Learned estimates of DFT results for possibly hypothetical materials

[ML-r²SCAN+D3] a-Sc₅₄S₄₆ (remark: a learned potential made the glass): energy of formation = -2.1 eV per atom
[an ML model of a learned potential] a-SiO₂-Ta₂O₅-Y₂O₃ (18.2 mol% Ta₂O₅ and 16.9 mol% Y₂O₃, balance SiO₂): mass density (ρ) = 4.5 g/cm³
[ML-r2SCAN] hafnium niobium vanadium germanide (HfNb₃V₆Ge₈) [Fddd, #70]: estimated energy gap = 0.0 eV
[ML-r²SCAN+rVV10] YPtSi [I41md], (105) surface: surface energy = 1.7 J/m²
[ML-HSE06 + SOC] interface of MgₓZn₁₋ₓO (x = 0.1875) with AlₓGa₁₋ₓN (x = 0.375) (substrate: GaN(101̄0)) (remark: this method failed a lab check): conduction-band offset (Al₀.₃₇₅Ga₀.₆₂₅N minus Mg₀.₁₈₇₅Zn₀.₈₁₂₅O) = 0.5 eV
[ML-r²SCAN with HSE06 band edges] PtGa₂ on AlN(0001) (remark: this method failed a lab check): n-type Schottky barrier = 2.8 eV
[ML-r2SCAN] CuGe₂P₃ [Cc, #9], (111̄)-oriented surface: surface energy = 0.9 J/m²
[ML-r2SCAN] a-Al₂O₃-Nb₂O₅-SiO₂ (35.8 mol% Nb₂O₅ and 16.5 mol% SiO₂, balance Al₂O₃) (remark: a learned potential made the glass): ε_s = 12
[ML-PBEsol] Co2HfIn [Fm-3m], (111) surface: electron work function = 4.0 eV
[ML-r²SCAN with HSE06 band edges] Ca7GeN6 [Pbcn], interstitial Ca (remark: further charges may be stable): trap level E_t − E_v (+/0) = 2.7 eV
[ML-r²SCAN+rVV10 with HSE06 band edges] P42/mnm RuO2(100) on P21/c As2Se3(010) (remark: this method failed a lab check): n-type Schottky barrier = 1.4 eV
[ML-r2SCAN] La2Mg16Ru [R-3]: enthalpy of formation = -0.1 eV per atom
[ML-r²SCAN+rVV10 with HSE06 band edges] PtSi(100) on InNbO₄(010) (remark: this method failed a lab check): n-type Schottky barrier = 1.0 eV
[ML-r2SCAN] Ca8YMg4Ge13Rh4 [P21/c]: bulk modulus K = 69 GPa
[ML-r2SCAN] titanium (Ti) [P6/mmm, #191], single hafnium impurity atom: E_sol relative to the pure solute element = 0.2 eV
[an ML model of a dielectric-dependent hybrid + SOC] interface of Ba₀.₅Ca₀.₅Zr₀.₇₅Ge₀.₂₅O₃ with AgNbO₃ (substrate: BiInO₃(001)) (remark: this method failed a lab check): conduction-band offset (AgNbO₃ minus Ba₀.₅Ca₀.₅Zr₀.₇₅Ge₀.₂₅O₃) = -2.4 eV
[ML-HSEsol] strontium silver indium phosphide (SrAgInP₂) [I4̄m2, #119]: enthalpy of formation = -0.6 eV per atom
[ML-r²SCAN+rVV10] bilayer CrO2F2 (remark: this method failed a lab check): energy per unit area required to separate the layers = 0.25 J/m²
[ML-r²SCAN+U] lanthanum manganese oxide (LaMnO₄) [P2₁/c, #14], absolute temperature 300 K: κ_L (isotopically pure) = 2.2 W m⁻¹ K⁻¹
[ML-RPBE] Y-Sn compound YSn₆ [P4/nbm, #125], (201)-oriented surface: sulfur adsorption energy calculated with the RPBE functional = -1.0 eV
[ML-r²SCAN+U and HSE06] Cu₆Ca₅Na₄Ra₅O₂₀ [P1̄, #2]: optical dielectric constant = 4.7
[ML-GW (G0W0@HSE06)] BaV2O3(AsO4)2 [P1]: estimated energy gap = 5.0 eV
[ML-r²SCAN, quasi-harmonic to first order] V₄Sc₂Ge₃C₃ [Amm2, #38]: average linear CTE at 300 K (r2SCAN) = 8 ppm/K
[ML-r²SCAN+rVV10] a-Ge₆₉N₃₁ (2.564 g/cc) (remark: a learned potential made the glass): elastic modulus = 129 GPa
[ML-r2SCAN] titanium vanadium molybdenum boride (TiV₂Mo₃B₄) [Amm2, #38], (102)-oriented surface: surface energy = 3.5 J/m²
[ML-r2SCAN] Sc-Ta-Ti compound Sc₂TaTi₃ [Cmmm, #65], (021)-oriented surface: electron work function = 3.3 eV
[ML-r²SCAN+rVV10] C₁₃H₁₈N₂O₆ [P1̄, #2]: electron band mass = 8 mₑ
[ML-r2SCAN] hafnium silicide (Hf₃Si) [Pm3̄m, #221]: modulus of rigidity = 57 GPa
[ML-r²SCAN+rVV10] Rh(111)/N-terminated TaN(0001) (tungsten carbide type) (remark: this method failed a lab check): reversible work per unit area to separate the interface into two free surfaces = 3.4 J/m²
[ML-HSE06] C₁₇H₁₈OS₂ [Iba2, #45]: estimated energy gap = 3.7 eV
[ML-HSE06] strontium lead sulfide (Sr₂PbS₄) [P2₁/m, #11]: optical dielectric constant = 5.5
[ML-r2SCAN] Hf₃SiGe₂ [P6₃/mmc, #194], Si_Hf + Hf_Si antisite pair, charge: 0: ΔE for site exchange of a nearby atom pair = 4.0 eV